CdS1−xSex (x = 0.1875)–GaAs1−xPx (x = 0.6875) heterointerface on InP(001) by ML-HSE06 with spin–orbit coupling (remark: this method failed a lab check) -> valence band offset E_v(CdS0.8125Se0.1875) − E_v(GaAs0.3125P0.6875) -1.18 eV
AlSb–In0.8125Al0.1875As0.6875Sb0.3125 heterointerface on CdTe(001) by ML-HSE06 with spin–orbit coupling (remark: this method failed a lab check) -> valence band offset E_v(AlSb) − E_v(In0.8125Al0.1875As0.6875Sb0.3125) -0.10 eV
Al0.3125Ga0.6875As0.6875P0.3125/In0.6875Al0.25Ga0.0625As0.9375P0.0625 on InP(001) by ML-HSE06 with spin–orbit coupling (remark: this method failed a lab check) -> valence band offset E_v(Al0.3125Ga0.6875As0.6875P0.3125) − E_v(In0.6875Al0.25Ga0.0625As0.9375P0.0625) 0.07 eV
GaAs1−xSbx (x = 0.625)–Al0.8125Ga0.1875P0.25Sb0.75 heterointerface on AlP(001) by ML-HSE06 with spin–orbit coupling (remark: this method failed a lab check) -> valence band offset E_v(GaAs0.375Sb0.625) − E_v(Al0.8125Ga0.1875P0.25Sb0.75) 0.34 eV
AlAs1−xSbx (x = 0.875)–GaAs heterointerface on GaAs(001) by ML-HSE06 with spin–orbit coupling (remark: this method failed a lab check) -> valence band offset E_v(AlAs0.125Sb0.875) − E_v(GaAs) 0.62 eV
In0.1875Ga0.8125As0.625Sb0.375–InxAl1−xAs (x = 0.25) heterointerface on GaSb(001) by ML-HSE06 with spin–orbit coupling (remark: this method failed a lab check) -> valence band offset E_v(In0.1875Ga0.8125As0.625Sb0.375) − E_v(In0.25Al0.75As) 0.56 eV
AlAs1−xSbx (x = 0.4375)–InP heterointerface on In0.0625Ga0.9375P(001) by ML-HSE06 with spin–orbit coupling (remark: this method failed a lab check) -> valence band offset E_v(AlAs0.5625Sb0.4375) − E_v(InP) 0.53 eV
Al0.1875Ga0.8125As/ZnS0.1875Se0.8125 on Ge(110) by ML-HSE06 with spin–orbit coupling (remark: this method failed a lab check) -> valence band offset E_v(Al0.1875Ga0.8125As) − E_v(ZnS0.1875Se0.8125) 0.96 eV
InxAl1−xAs (x = 0.9375)–In0.1875Al0.5Ga0.3125As0.25Sb0.75 heterointerface on InAs0.875Sb0.125(110) by ML-HSE06 with spin–orbit coupling (remark: this method failed a lab check) -> valence band offset E_v(In0.9375Al0.0625As) − E_v(In0.1875Al0.5Ga0.3125As0.25Sb0.75) -0.33 eV
InAs1−xPx (x = 0.5625)–ZnS1−xTex (x = 0.8125) heterointerface on InP(001) by ML-HSE06 with spin–orbit coupling (remark: this method failed a lab check) -> valence band offset E_v(InAs0.4375P0.5625) − E_v(ZnS0.1875Te0.8125) -0.07 eV
Zn0.0625Cd0.9375Se0.9375Te0.0625–CdxMg1−xS (x = 0.4375) heterointerface on InP(001) by ML-HSE06 with spin–orbit coupling (remark: this method failed a lab check) -> valence band offset E_v(Zn0.0625Cd0.9375Se0.9375Te0.0625) − E_v(Cd0.4375Mg0.5625S) 1.14 eV
AlP0.625Sb0.375/Si on ZnS0.5Se0.5(110) by ML-HSE06 with spin–orbit coupling (remark: this method failed a lab check) -> valence band offset E_v(AlP0.625Sb0.375) − E_v(Si) 0.20 eV
In0.5625Ga0.4375As/In0.8125Ga0.1875As0.75P0.25 on AlAs0.5625Sb0.4375(001) by ML-HSE06 with spin–orbit coupling (remark: this method failed a lab check) -> valence band offset E_v(In0.5625Ga0.4375As) − E_v(In0.8125Ga0.1875As0.75P0.25) 0.05 eV
Hg0.25Cd0.5625Mg0.1875S–InxAl1−xP (x = 0.1875) heterointerface on GaAs(001) by ML-HSE06 with spin–orbit coupling (remark: this method failed a lab check) -> valence band offset E_v(Hg0.25Cd0.5625Mg0.1875S) − E_v(In0.1875Al0.8125P) -0.54 eV
GaN–MgxZn1−xO (x = 0.125) heterointerface on ZnO(0001) by ML-HSE06 with spin–orbit coupling (remark: this method failed a lab check) -> valence band offset E_v(GaN) − E_v(Mg0.125Zn0.875O) 0.08 eV
InAs–InxGa1−xP (x = 0.625) heterointerface on In0.75Al0.25P(001) by ML-HSE06 with spin–orbit coupling (remark: this method failed a lab check) -> valence band offset E_v(InAs) − E_v(In0.625Ga0.375P) 0.64 eV
In0.6875Ga0.3125As0.625Sb0.375–InSb heterointerface on GaSb(110) by ML-HSE06 with spin–orbit coupling (remark: this method failed a lab check) -> valence band offset E_v(In0.6875Ga0.3125As0.625Sb0.375) − E_v(InSb) -0.65 eV
In0.8125Al0.1875As0.0625P0.9375–InAs heterointerface on Si(001) by ML-HSE06 with spin–orbit coupling (remark: this method failed a lab check) -> valence band offset E_v(In0.8125Al0.1875As0.0625P0.9375) − E_v(InAs) -0.72 eV
AlxGa1−xAs (x = 0.875)–InxGa1−xAs (x = 0.1875) heterointerface on AlAs(110) by ML-HSE06 with spin–orbit coupling (remark: this method failed a lab check) -> valence band offset E_v(Al0.875Ga0.125As) − E_v(In0.1875Ga0.8125As) -0.60 eV
Zn0.6875Cd0.3125Se/In0.25Ga0.75As on MgS0.4375Se0.5625(001) by ML-HSE06 with spin–orbit coupling (remark: this method failed a lab check) -> valence band offset E_v(Zn0.6875Cd0.3125Se) − E_v(In0.25Ga0.75As) -0.89 eV
GaAs–Al0.75Ga0.25P0.6875Sb0.3125 heterointerface on In0.25Ga0.75As(001) by ML-HSE06 with spin–orbit coupling (remark: this method failed a lab check) -> valence band offset E_v(GaAs) − E_v(Al0.75Ga0.25P0.6875Sb0.3125) 0.18 eV
GaAs1−xSbx (x = 0.625)–InxAl1−xP (x = 0.375) heterointerface on GaAs(001) by ML-HSE06 with spin–orbit coupling (remark: this method failed a lab check) -> valence band offset E_v(GaAs0.375Sb0.625) − E_v(In0.375Al0.625P) 1.60 eV
ZnO/Al0.875Ga0.125N on Al0.1875Ga0.8125N(0001) by ML-HSE06 with spin–orbit coupling (remark: this method failed a lab check) -> valence band offset E_v(ZnO) − E_v(Al0.875Ga0.125N) 0.65 eV
In0.75Ga0.25P/InAs0.5P0.5 on Al0.6875Ga0.3125Sb(110) by ML-HSE06 with spin–orbit coupling (remark: this method failed a lab check) -> valence band offset E_v(In0.75Ga0.25P) − E_v(InAs0.5P0.5) -0.04 eV